Machine-learning estimates, not calculations

quartz (SiO2) (P3221), P_O-Si_O complex
functional: surrogate HSE06
pair binding energy for a Fermi level at mid-gap: 3.17 eV

WS2 (P63/mmc), diffusing Ba interstitials with charge +2, bulk 2H
functional: ML-predicted r2SCAN
rate-limiting migration barrier: 1.5 eV

c-In2O3, Ag on In's site next to Sn on In's site
functional: ML-HSE06
remark: shallow levels aren't counted
E_C − ε(0/-1): 1.48 eV

ceria (CeO2) (Fm-3m), Cu on the Ce sublattice in the first coordination shell of interstitial Ni
functional: ML-HSE06
remark: shallow levels aren't counted
transition level above valence band (+3/+2): 0.77 eV

β-Ga2O3, chromium atom at an interstitial site beside a vacant gallium site
functional: estimated HSE06
remark: shallow levels aren't counted
(0/-1) level measured from the valence band maximum: 2.22 eV

MgO (Fm-3m), P migration by the vacancy mechanism, rock-salt, on O's site, paired with a vacancy of O, charge +1
functional: ML-HSE06
migration barrier: 2.78 eV

rhombohedral LaAlO3, Zn_La-H_i complex
functional: surrogate HSE06
binding energy (positive if they attract) (Zn_La(0) + H_i(+1) → Zn_La–H_i(+1)): 0.84 eV

wurtzite GaN (P63mc), vacancy of N next to interstitial Ni
functional: ML-estimated HSE06
remark: shallow levels aren't counted
depth of the +2/+1 level below the CBM: 2.03 eV

wurtzite ZnO (P63mc), 1NN complex of Ga occupying one O site with one Li atom in place of a host Zn atom
functional: ML-HSE06
binding energy (positive if they attract) (between neutral defects): 3.52 eV

diamond cubic Si (Fd-3m), nearest-neighbour configuration of the Co interstitial and I substituting for Si
functional: estimated HSE06
complex binding energy, I_Si(+2) + Co_i(+1) → I_Si–Co_i(+3): -0.59 eV

beta-SiC, O_Si substitutional defect directly beside a single Na interstitial
functional: ML-HSE06
binding energy (positive if they attract) (O_Si(0) + Na_i(+1) → O_Si–Na_i(+1)): 1.11 eV

zinc-blende ZnSe (F-43m), Si on Zn's site next to interstitial F
functional: ML-HSE06
fixed-charge binding energy (q = -1): 0.42 eV